Neural-network predictions for materials that may not exist.

ML-r2SCAN predicts that the Ba-Rh-Au compound Ba$_8$RhAu$_3$ (C222) has a 700–1350 nm absorption cross section per volume of a sphere in water in the small-particle limit of 8.8 μm²/μm³.

ML-r2SCAN gives the Zn-Ga-Sn compound Zn$_5$Ga$_3$Sn$_2$ (Cmcm) a 700–1350 nm absorption cross section per volume of a sphere in water in the small-particle limit of 1.55 μm²/μm³.

ML-r2SCAN gives rhodium copper germanide (Rh$_2$CuGe) (P$\bar{3}$m1) a 700–1350 nm absorption cross section per volume of a sphere in water in the small-particle limit of 5.75 μm²/μm³.

ML-r2SCAN predicts that the Sc-Pd-Al compound ScPd$_2$Al (Fm$\bar{3}$m) has a 700–1350 nm absorption cross section per volume of a sphere in water in the small-particle limit of 4.58 μm²/μm³.

ML-r2SCAN predicts that scandium indium bismuth sulfide (Sc$_4$InBi$_2$S) (P2/m) has a 700–1350 nm absorption cross section per volume of a sphere in water in the small-particle limit of 6.26 μm²/μm³.

ML-r2SCAN gives Sc$_3$Rh$_3$Ge$_2$As (P$\bar{6}$2m) a 700–1350 nm absorption cross section per volume of a sphere in water in the small-particle limit of 5.75 μm²/μm³.

ML-r2SCAN predicts that cobalt iridium silicide (Co$_2$IrSi) (P4/mmm) has a 700–1350 nm absorption cross section per volume of a sphere in water in the small-particle limit of 4.65 μm²/μm³.

ML-r2SCAN predicts that the Na-Cd compound NaCd$_{11}$ (I4$_1$/amd) has a 700–1350 nm absorption cross section per volume of a sphere in water in the small-particle limit of 2.04 μm²/μm³.

ML-r2SCAN predicts that Ba4MnIr8RhS6 (P-4m2) has a 700–1350 nm absorption cross section per volume of a sphere in water in the small-particle limit of 4.83 μm²/μm³.

ML-r2SCAN gives Nb4GaSnP4Pd14 (R32) a 700–1350 nm absorption cross section per volume of a sphere in water in the small-particle limit of 4.07 μm²/μm³.

ML-r2SCAN predicts that titanium vanadium aluminum nitride (Ti$_2$VAlN) (P4/mmm) has a 700–1350 nm absorption cross section per volume of a sphere in water in the small-particle limit of 4.96 μm²/μm³.

ML-r2SCAN+rVV10 predicts that the Au-Pt-Ir compound Au$_6$PtIr (Amm2) has a 700–1350 nm absorption cross section per volume of a sphere in water in the small-particle limit of 3.71 μm²/μm³.